Machine-learning estimates, not calculations

At the surrogate HSE06 level, a nearest-neighbor pair of germanium substituting for aluminum and chlorine replacing an oxygen atom in θ-Al2O3 shows a binding energy (positive if they attract) (Fermi level at the conduction band's bottom) of 0.81 eV.
According to surrogate HSE06, the Fe_Hf-V_O pair in polar orthorhombic HfO2 has a binding energy associated with Fe_Hf(-1) + v_O(+2) → Fe_Hf–v_O(+1) of 0.92 eV.
According to ML-HSE06, a nearest-neighbor pair of a Cr_i interstitial and interstitial C in silicon has a binding energy of the pair in charge state +1 of 1.31 eV.
At the ML-estimated HSE06 level, a nearest-neighbor pair of Sb at a Si site and P at a Si site in β-Si3N4 shows a binding energy associated with P_Si(+1) + Sb_Si(-1) → P_Si–Sb_Si(0) of 1.19 eV.
At the ML-HSE06 level, the first-neighbour pair formed by a single Cr interstitial and substitutional In on the Ga site in wurtzite GaN shows a binding energy (positive if they attract) (In_Ga(0) + Cr_i(+3) → In_Ga–Cr_i(+3)) of 0.02 eV.
According to ML-predicted HSE06 hybrid DFT, a complex of a vanadium interstitial and the vacancy in germanium-I has an E_bind (positive means attraction) for (v_Ge-vanadium_i)^{-1} formed from v_Ge^{-2} + vanadium_i^{+1} of 2.65 eV.
According to ML-estimated HSE06, one Pd atom in place of a host C atom adjacent to the Ge_Si substitutional defect in 4H-SiC (P63mc) has a pair binding energy at total charge 0 of 0.12 eV.
At the estimated HSE06 level, substitutional Hf on the In sublattice next to a Be interstitial in bixbyite In2O3 (Ia-3) shows a neutral complex dissociation energy of -0.73 eV.